bilayer TaCo2Te2 / ML-r2SCAN+rVV10 (remark: this method failed a lab check) / work of separation W_sep: 0.378 J/m^2